Formula	Space group	Case	Theory	Remark	Result
glassy antimony-tellurium-selenium (9 at.% Sb, 18 at.% Te and 73 at.% Se)	-	-	ML-r2SCAN+rVV10	a learned potential made the glass	Young modulus 15 GPa
CsAgIn₂S₄	P-3m1	(01-12) surface plane	ML-r2SCAN+rVV10	-	γ_surf 0.4 J/m^2